Machine-learning estimates, not calculations

We ran ML-estimated HSE06 on S substituting for O next to Nb substituting for Zn in ZnO (zinc(II) oxide) and found that its binding energy Eb (isolated defects minus complex) for Nb_Zn (q = +2) + S_O (q = 0) ⇌ (Nb_Zn–S_O) (q = +2) is -0.03 eV.
We ran estimated r²SCAN on migration of the Cr interstitial in rutile germanium oxide (2+ charge state) and found that its migration barrier is 1.14 eV.
We ran surrogate HSE06 on interstitial N next to substitutional Mg in Si (elemental silicon) (remark: shallow levels aren't counted) and found that its transition level ε(0/1-) measured from the VBM is 0.57 eV.
We ran estimated r²SCAN on migration of the Si interstitial in rutile stannic oxide (2+ charge state) and found that its migration barrier is 1.34 eV.